Rough figures, taken from calculations and perturbed at random

When C on Si's site next to Mg on Si's site in beta-Si3N4 in P63/m is calculated with approximate HSE06, the charge-state transition level (2−/1−) under the CBM is 3.81 eV.
We ran approximate HSE06 on Hf on Si's site next to interstitial O in α-quartz SiO2 in P3221 (remark: Hf_Si–O_i(+1) is lower with its parts further apart) and found that its charge-state transition level (1+/2+) referenced to the VBM is 1.42 eV.
When the vacancy-F pair (V_O–F_O) in cubic Sc2O3 in Ia-3 is calculated with approximate HSE06, the charge-state transition level (3−/1−) referenced to the VBM is 5.67 eV.
We ran approximate HSE06 on the O-P pair (O_i–P_C) in 4H-SiC (remark: P_C–O_i(+1) is lower with its parts further apart) and found that its association energy (isolated defects minus complex) for EF at the VBM is -0.78 eV.
When interstitial O in β-Ga2O3 in C2/m is calculated with approximate HSE06, the charge-state transition level (2−/0) referenced to the VBM is 3.21 eV.
We ran approximate HSE06 on the Y-Sc pair (Y_Hf–Sc_Hf) in baddeleyite-type HfO2 (remark: the host may rearrange around Sc_Hf–Y_Hf(+1)) and found that its charge-state transition level (0/1+) referenced to the VBM is 0.08 eV.
We ran approximate r²SCAN on migration of the C interstitial in rhombohedral AlLaO3 in R-3c (charge state -2) and found that its migration barrier for 3D percolation is 2.03 eV.
When the Y-N pair (Y_Al–N_O) in α-Al2O3 is calculated with approximate HSE06, the association energy (isolated defects minus complex) for N_O^{0} + Y_Al^{0} ⇌ (N_O–Y_Al)^{0} is -0.22 eV.
When the C-Al pair (C_i–Al_C) in cubic diamond (C) is calculated with approximate HSE06, the association energy (isolated defects minus complex) for Al_C^{1-} + C_i^{0} ⇌ (Al_C–C_i)^{1-} is 1.89 eV.
We ran approximate HSE06 on the Y-Ge pair (Y_Al–Ge_Al) in AlN (remark: the host may rearrange around Ge_Al–Y_Al(-1)) and found that its charge-state transition level (1−/1+) under the CBM is 1.03 eV.
We ran approximate HSE06 on Al on Si's site next to N on Si's site in diamond cubic Si in Fd-3m and found that its association energy (isolated defects minus complex) for EF at the VBM is 1.54 eV.
We ran approximate HSE06 on migration of the B interstitial in bulk 2H-WS2 in P63/mmc (charge state -1) and found that its migration energy in the (0 0 1) plane is 2.05 eV.
When the vacancy-Si pair (V_N–Si_Ga) in GaN is calculated with approximate HSE06 (remark: Si_Ga–v_N(+4) may not be converged), the charge-state transition level (2+/4+) under the CBM is 3.02 eV.
We ran approximate r²SCAN on migration of the Pd interstitial in MgO (charge state +2) and found that its migration barrier for 3D percolation is 1.09 eV.
When migration of the Li interstitial in AlAs (charge state +1) is calculated with approximate r²SCAN, the migration barrier for 3D percolation is 0.47 eV.
We ran approximate r²SCAN on diffusion of the Zr_Ge-V_Ge complex in rutile GeO2 in P42/mnm (charge state -4) and found that its [1 1 0] migration barrier is 3.54 eV.
When the vacancy-Mg pair (V_O–Mg_Zn) in ZnGaInO4 in P2/m (modeled as an ordered alloy) is calculated with approximate HSE06, the association energy (isolated defects minus complex) for neutral pair from neutral constituents is -0.49 eV.
We ran approximate HSE06 on the S-O pair (S_P–O_P) in InP (remark: the host may rearrange around O_P–S_P(0)) and found that its charge-state transition level (0/2+) referenced to the VBM is 1.09 eV.
When Sn migration by the interstitial mechanism in ZnO in P63mc (wurtzite, charge +4) is calculated with approximate r²SCAN (remark: r2SCAN's barrier changed by +0.32 eV from the smaller supercell to the larger, so it may not be converged in the cell's size; In r2SCAN another form that isn't compact lies up to 0.3 eV below the one that the barrier counts from), the migration energy in the (0 0 1) plane is 2.03 eV.
When the H-Hf pair (H_i–Hf_Zr) in monoclinic ZrO2 in P21/c is calculated with approximate HSE06, the association energy (isolated defects minus complex) for Hf_Zr^{0} + H_i^{1-} ⇌ (Hf_Zr–H_i)^{1-} is -0.15 eV.
When Ta on Hf's site next to Y on Zr's site in HfZrO4 in Pc (an ordered alloy) is calculated with approximate HSE06, the charge-state transition level (1−/0) referenced to the VBM is 4.62 eV.
When the Sn-Si pair (Sn_Ge–Si_Ge) in Ge is calculated with approximate HSE06, the association energy (isolated defects minus complex) for EF at midgap is -0.26 eV.
When the Mg-Al pair (Mg_B–Al_B) in hexagonal BN is calculated with approximate HSE06 (remark: Al_B–Mg_B(0) has rearranged away from the named sites; Al_B–Mg_B(-1) is lower with its parts further apart), the charge-state transition level (1−/0) referenced to the VBM is 2.23 eV.
We ran approximate r²SCAN on migration of the W interstitial in bixbyite In2O3 in Ia-3 (charge state +6) (remark: r2SCAN's barrier changed by -1.14 eV from the smaller supercell to the larger, so it may not be converged in the cell's size; In r2SCAN a form with the displaced host atom further from the guest, or the host further rearranged, lies up to 1.2 eV below the lowest compact form) and found that its migration barrier for 3D percolation is 1.95 eV.